Approximate values from a learned model for known or invented materials (not first-principles results)

ML-r²SCAN run on Er14Zn2PdPt7Au8 (space group P4/mmm) (remark: 4f levels left out) finished: estimated band gap = 0.00 eV